However they are worded, all statements below give machine-learned estimates of the named method's results, not calculations or measurements. Some random noise has been added.

The ML-estimated HSE06 prediction for the defect-pair binding energy (all species neutral, positive for attraction) of the nearest-neighbour pair of substitutional P on the Zr site and the Zr vacancy in zircon, ZrSiO4 is 5.8 eV.
The binding energy (neutral pair relative to its separate neutral parts, positive if bound) that ML-estimated HSE06 assigns to the nearest-neighbour configuration of substitutional Cl on the O site and a single Pt atom replacing Mg in MgO is 2.09 eV.
With the ML-estimated r2SCAN+rVV10 functional, the relaxed work of separation (impurity left on the energetically preferred surface) for Pt(001) on C54-type TiSi2(001) with 10.2 atoms of N per square nanometre between them (remark: this method has passed no lab check, and failed one on pairs that react) works out to 2.6 J/m².
ML-estimated r2SCAN+rVV10 relaxed adhesion energy (work per area to split the interface, minimized over which surface keeps the impurity) for the Sb(0001)/C-ended ζ-Fe2N-type W2C(110) boundary decorated with H at an areal density of 12.5 nm^-2 (remark: this method has passed no lab check, and failed one on pairs that react): about 0.38 J/m².
ML-estimated HSE06 defect-defect binding energy for a vacant O site paired with Te on the O sublattice at nearest-neighbour distance in fluorite CeO2 (remark: all defects neutral): about 1.07 eV.
The ML-estimated r2SCAN segregation energy for an extra B atom between lattice sites located at the Si(001)/amorphous Al2Hf2O7 boundary (remark: an idealized interface; a learned potential made the glass) is -1.4 eV.
For a system consisting of the Pt_i defect at the interface of Si(110) with an overlayer of LaGe (remark: an idealized interface), the ML-estimated r2SCAN interface segregation energy (lowest-energy interface site minus semiconductor bulk site) is -2.6 eV.
Density functional theory with ML-estimated HSE06 puts the pair binding energy for one Te atom in place of a host S atom next to a single Si atom replacing S in zinc-blende ZnS (remark: all defects neutral) at about 1.0 eV.
For Zr occupying one Si site immediately neighbouring substitutional Te in Si (remark: all defects neutral), we find the ML-estimated HSE06 defect-defect binding energy to be 2.0 eV.
The value we adopt for the ML-estimated HSE06 binding energy (energy released when two neutral defects form a neutral pair) of polar orthorhombic HfO2 with a single Si atom replacing O sitting right next to Si substituting for O is about -0.3 eV.
The total binding energy (neutral cluster relative to all its separate neutral parts, positive if bound) for a vacant site bordered by two Al and one Zn in substitutional positions in Si, according to ML-estimated HSE06, is 4.1 eV.
